Rough figures, taken from calculations and perturbed at random

{"compound": "baddeleyite-type HfO2", "system": "complex of tin in place of one hafnium atom and a copper atom at an interstitial site", "method": "approximate HSE06", "remark": "some electrons of Sn_Hf–Cu_i(-3) may be the host's own; the host may rearrange around Sn_Hf–Cu_i(-3)", "binding energy (positive if they attract) (Sn_Hf(-2) + Cu_i(-1) → Sn_Hf–Cu_i(-3)) [eV]": 0.43}